Machine-learning estimates, not calculations

Crystal; Space group; System; Method; Association energy (neutral defects, positive means attraction) [eV]
α-Al2O3; R-3c; interstitial Cr next to interstitial K; estimated HSE06 hybrid DFT; 1.65